Surrogate-model predictions

rutile SnO<sub>2</sub> (P4<sub>2</sub>/mnm, No. 136), N<sub>O</sub>–Ti<sub>Sn</sub> pair by ML-predicted DFT-HSE06 → complex binding energy ((N<sub>O</sub>–Ti<sub>Sn</sub>)′ from N<sub>O</sub>′ + Ti<sub>Sn</sub><sup>×</sup>, positive = bound) -0.02 eV